Surrogate-model predictions

{"formula": "Pt(100) covered by Zr₂InN(0001)", "xc": "estimated r2SCAN+rVV10", "work per unit area to separate the interface into two free surfaces [J/m2]": 6.62}
{"formula": "rhombohedral Al₂O₃(011̄2) covered by ZrNi₃(0001)", "xc": "estimated r2SCAN+rVV10", "remark": "this method failed a lab check: work of separation", "work per unit area to separate the interface into two free surfaces [J/m2]": 1.98}
{"formula": "Ba₃P₂O₈(0001) covered by GeSb₂Te₄(0001)", "xc": "estimated r2SCAN+rVV10", "work per unit area to separate the interface into two free surfaces [J/m2]": 0.25}
{"formula": "SiTe₂(011̄1) covered by rock-salt NbN(100)", "xc": "estimated r2SCAN+rVV10", "work per unit area to separate the interface into two free surfaces [J/m2]": 1.49}
{"formula": "AlF₃(112̄0) (rhombohedral trifluoride structure)/Sc(0001) interface", "xc": "estimated r2SCAN+rVV10", "remark": "this method failed a lab check: a work of adhesion's change between two substrates", "reversible work per unit area to separate the interface into two free surfaces [J/m2]": 1.33}
{"formula": "NiSi(210) (MnP structure)/Fe(110) interface", "xc": "estimated r2SCAN+rVV10", "remark": "this method has passed no lab check, and failed one on pairs that react", "reversible work per unit area to separate the interface into two free surfaces [J/m2]": 3.6}
{"formula": "RbYS₂(0001) covered by rhombohedral CuAlO₂(011̄2)", "xc": "estimated r2SCAN+rVV10", "work per unit area to separate the interface into two free surfaces [J/m2]": 0.26}
{"formula": "TaO₂(100) covered by FeNi₃(111)", "xc": "estimated r2SCAN+rVV10", "work per unit area to separate the interface into two free surfaces [J/m2]": 1.92}
{"formula": "Sn(100) covered by TiSb₂(101)", "xc": "estimated r2SCAN+rVV10", "work per unit area to separate the interface into two free surfaces [J/m2]": 1.05}
{"formula": "Ca₃Ti₂O₇(100) covered by MgIn₂S₄(100)", "xc": "estimated r2SCAN+rVV10", "work per unit area to separate the interface into two free surfaces [J/m2]": 0.61}
{"formula": "Pm-3m LuMg(111) on Pbcn Mo2C(010)", "xc": "estimated r2SCAN+rVV10", "work per unit area to separate the interface into two free surfaces [J/m2]": 4.06}
{"formula": "HfB₁₂(100) covered by YRh₂(100)", "xc": "estimated r2SCAN+rVV10", "work per unit area to separate the interface into two free surfaces [J/m2]": 4.37}